Q: What does ML-r2SCAN+U give for the (110) MnGaRuO6 surface in P4_2nm?
A: The surface formation energy is 1.08 J m⁻².

Q: What does ML-r2SCAN give for the (10-14) Zr16Cu3BN9 surface in R-3?
A: The surface formation energy is 1.97 J m⁻².

Q: What does ML-r2SCAN+rVV10 give for the (100) Cs2KAsTe3 surface in C2/c?
A: The surface formation energy is 0.23 J m⁻².

Task: estimate the ML-r2SCAN result for the (100) surface of K3TlLi4Ge4Se12 in P4cc.
Answer: surface formation energy 0.22 J m⁻²

Task: estimate the ML-r2SCAN result for the (0001) CuScTi2C4 surface in R-3m.
Answer: surface formation energy 1.34 J m⁻²

Task: estimate the ML-r2SCAN result for the (010) surface of Be2B2O5 in Cm.
Answer: surface formation energy 1.11 J m⁻²

Q: What does ML-r2SCAN give for the (103) LaPd2Sc2 surface in P2_1/m?
A: The surface formation energy is 1.13 J m⁻².

Task: estimate the ML-r2SCAN result for the (120) surface of GaGe3Si4 in Pmm2.
Answer: surface formation energy 1.23 J m⁻²

Task: estimate the ML-r2SCAN result for the (11-20) Ba3SrEr2Te7 surface in R3m.
Answer: surface formation energy 0.51 J m⁻²

Task: estimate the ML-r2SCAN result for the (213) surface of Co3Rh4Ga in I4/mmm.
Answer: surface formation energy 2.18 J m⁻²

Q: What does ML-r2SCAN give for the (010) surface of LaPdIn2 in Cmcm?
A: The surface formation energy is 0.87 J m⁻².

Q: What does ML-r2SCAN+rVV10 give for the (101) surface of NaSrCl3 in Pnma?
A: The surface formation energy is 0.38 J m⁻².